A fitted model's guesses:

[ML-r2SCAN] orthorhombic W2Si (Fddd, no. 70), (012) slab: WF = 4.51 eV
[ML-r2SCAN+rVV10] rhombohedral ZnY8AtBr14 (R-3, no. 148): hole effective mass mp* = 3.9 m0
[ML-r2SCAN] cubic Al9Ge4As9 (F-43m, no. 216): hole effective mass mp* = 0.59 m0
[ML-r2SCAN] cubic cerium monocarbide (Fm-3m, no. 225) (remark: without LO-TO splitting): top zone-centre optical mode = 276 cm⁻¹
[ML-r2SCAN] crystalline W3Mo on amorphous ZrO2 (remark: a learned potential made the glass; this method failed a lab check): gate electrode EWF = 3.99 eV
[ML-r2SCAN with HSE06 band edges] orthorhombic ordered In0.5Al0.5N (Pmc21, no. 26), In vacancy (V_In) (remark: further charges may be stable): (-/0) CTL above the VBM = 1.47 eV
[ML-HSE06] YNbO4 (I41/a), interstitial Y (remark: further charges may be stable): (-/0) CTL above the VBM = 4.78 eV
[ML-r2SCAN] orthorhombic Al2Ge9 (Pmma, no. 51): modulus of rigidity = 50 GPa
[ML-r2SCAN+rVV10] Ru (11-20)/monolayer GaTe junction: unrelaxed separation energy per unit area = 2.28 J/m^2
[ML-r2SCAN] tetragonal Au3PdSr2As4 (P-4m2, no. 115): E_form = -0.62 eV atom⁻¹
[ML-r2SCAN+rVV10] non-crystalline 72.5HfO2–23.8SiO2–3.6Al2O3 (mol%) (remark: a learned potential made the glass): density = 7.41 g/cc
[ML-r2SCAN] monoclinic In4Pd2Dy3 (C2/m, no. 12): E_form = -0.76 eV atom⁻¹
[ML-r2SCAN+rVV10] CoPt (101) grown on CuGaSe2 (110), fit 3 (remark: this method failed a lab check): work of separation = 1.72 J/m^2
[ML-HSE06+SOC] InxAl1−xAs (x = 0.5)/GaSb interface, (001) orientation, at the in-plane lattice constant of MgS0.5625Se0.4375 (remark: this method failed a lab check): valence band discontinuity ΔEv (positive if higher in In0.5Al0.5As) = -1.20 eV
[ML-DD-RSH-CAM with spin-orbit coupling] ZnPbHfCuO6 (P4mm): estimated band-gap energy = 3.07 eV
[ML-r2SCAN+rVV10] non-crystalline Y0.57Al0.43O0.766N0.49 (remark: a learned potential made the glass): density = 4.38 g/cc
[ML-r2SCAN] film of RhSn2 on ZnTe (001): interfacial energy = 0.83 J/m^2
[an ML model of a learned potential] non-crystalline Ge15Se63Te22: density = 4.46 g/cc
[ML-HSE06+SOC] MgTe/InxAl1−xSb (x = 0.5) interface, (001) orientation, at the in-plane lattice constant of In0.5625Ga0.4375Sb (remark: this method failed a lab check): conduction band discontinuity ΔEc (positive if higher in In0.5Al0.5Sb) = -0.64 eV
[ML-r2SCAN+rVV10] monoclinic Ni4Ti2P3 (P21/m, no. 11): E_form = -0.94 eV atom⁻¹
[an ML model of the study of a defect (r2SCAN, against HSE06's band edges)] monoclinic SbTe2 (C2/m, no. 12), H interstitial (H_i) (remark: further charges may be stable): energy of formation of the defect with the Fermi energy at the gap centre, in the growth limit that favours it = 1.39 eV
[ML-r2SCAN] cubic Mn6Rh7La4 (Im-3m, no. 229), (100) slab: E_surf = 1.36 J/m^2
[an ML model of a dielectric-dependent hybrid+SOC] SrHfxTi1−xO3 (x = 0.5)/SrxPb1−xTiO3 (x = 0.5) interface, (001) orientation, at the in-plane lattice constant of KTaO3 (remark: this method failed a lab check): conduction band discontinuity ΔEc (positive if higher in Sr0.5Pb0.5TiO3) = -0.92 eV
[ML-r2SCAN] monoclinic AlYbP2O8 (C2/m, no. 12), (11-2) slab: E_surf = 0.77 J/m^2
[ML-r2SCAN] a-Fe82Zr7Si7Y4 (remark: a learned potential made the glass): formation energy = 0.02 eV atom⁻¹
[ML-DD-r2SCANH with spin-orbit coupling] Be2ZnTeSe2 (P3m1): estimated band-gap energy = 2.66 eV
[ML-r2SCAN] crystalline Ir3Lu–amorphous Al2O3 interface (remark: a learned potential made the glass; this method failed a lab check): gate electrode EWF = 4.39 eV
[ML-r2SCAN] cubic Au2HfMg (Fm-3m, no. 225): modulus of rigidity = 38.9 GPa
[ML-r2SCAN] orthorhombic Cs2NpO6 (Immm, no. 71), at T = 300 K: kL (no isotope scattering) = 1.10 W/m·K
[ML-r2SCAN+rVV10 with HSE06 band edges] P42/mnm GeO2(100) on P4mm CaTiO3(100): valence band discontinuity ΔEv (positive if higher in GeO2) = -0.53 eV
[ML-r2SCAN+rVV10] amorphous Hf75Zr25 oxynitride with 32% N (remark: a learned potential made the glass): formation energy = -3.04 eV atom⁻¹
[ML-r2SCAN] AuW–amorphous SiO2 interface (remark: a learned potential made the glass): unrelaxed interfacial separation energy per unit area = 0.19 J/m^2